Estimates for ideal, clean interfaces

crystal, theory, ideal work of separation [J/m²]
hexagonal TaS2 (0001) covered by hexagonal Nb5N6 (0001), estimated r2SCAN+rVV10, 2.44
fcc Pt (110) covered by C49 ZrSi2 (021), estimated r2SCAN+rVV10, 4.98